# Learned estimates of DFT results for materials that may not exist (not first-principles results)

Task: estimate the ML-r2SCAN result for the (210) surface of SrScMg4 (F-43m).
Answer: surface energy 0.80 J/m2

Task: estimate the ML-HSE06 + spin-orbit coupling result for GaSb/Zn0.75Cd0.25Se0.1875Te0.8125 on InP(001) (remark: this method failed a lab check).
Answer: electron barrier from the first layer into the second 0.07 eV

Task: estimate the ML-r2SCAN result for the (01-13) surface of Mg3ZnGa2 (P-3m1).
Answer: work function 3.84 eV

Task: estimate the ML-r2SCAN result for a-La$_{0.44}$Ti$_{0.32}$Si$_{0.17}$Ta$_{0.07}$O$_{1.815}$ (remark: a learned potential made the glass).
Answer: formation energy -3.34 eV/atom